Machine-learning estimates, not calculations

| crystal | symmetry | case | method | result |
|---|---|---|---|---|
| wurtzite GaN | - | Ca substituting for Ga beside C in place of one Ga atom | ML-estimated HSE06 | binding energy of the 0 complex 1.17 eV |
| zinc-blende ZnTe | - | Ag-on-Zn substitution next to the Mn interstitial | estimated HSE06 | binding energy (positive if they attract) (Ag_Zn(-1) + Mn_i(+2) → Ag_Zn–Mn_i(+1)) 0.87 eV |
| InGaZnO4 | P2/m | extra In atom between lattice sites and the Sn-on-Zn substitution on neighbouring sites, an ordered alloy | surrogate HSE06 | neutral complex dissociation energy 0.18 eV |
| β-Si3N4 | - | nearest-neighbor pair of a K atom occupying a Si site and Fe substituting for Si | ML-HSE06 | neutral binding energy 1.22 eV |
| orthorhombic Si2N2O | Cmc2_1, orthorhombic | interstitial vanadium atom adjacent to molybdenum substituting for silicon | ML-predicted HSE06 | binding energy of the complex for neutral pair from neutral constituents (energy cost of separating the pair) 1.82 eV |
| wurtzite AlN | - | Al on N's site next to Cd on Al's site | estimated HSE06 | binding energy (attraction positive) for Al_N(0) + Cd_Al(-1) → Al_N–Cd_Al(-1) 0.71 eV |
| cubic BN | - | substitutional Ti on the B site next to an interstitial C atom | ML-estimated HSE06 | binding energy in the neutral charge state 2.2 eV |
| β-SiC | - | arsenic in place of one silicon atom next to a scandium atom occupying a silicon site | ML-predicted HSE06 | binding energy (Fermi level at mid-gap) 0.46 eV |
| diamond-cubic Ge | Fd-3m | interstitial Cr next to interstitial F | estimated HSE06 | pair binding energy for a Fermi level at the conduction band's bottom 0.64 eV |
| zinc-blende CdTe | - | nearest-neighbor pair of N substituting for Te and a Ga_Te substitution | ML-predicted HSE06 | energy released by the reaction Ga_Te(0) + N_Te(-1) → Ga_Te–N_Te(-1) 0.27 eV |
| bixbyite Y2O3 | - | S_O substitution beside Ge on the Y site | surrogate HSE06 | stabilization energy of the pair in Ge_Y(-2) + S_O(0) → Ge_Y–S_O(-2) 1.2 eV |
| alpha-SnO | P4/nmm | Be_Sn-Sc_Sn complex | ML-HSE06 | binding energy (positive if they attract) (Fermi level at mid-gap) 0.31 eV |